Estimated by a model fitted to DFT

Formula, Symmetry, Case, Functional, Remark, (6+/4+) charge transition level below the CBM [eV]
monoclinic HfO2, "P2_1/c, No. 14", substitutional As on the O site complexed with substitutional Nb on the Hf site (AsO–NbHf), estimated HSE06 hybrid DFT, shallow levels aren't counted, 4.28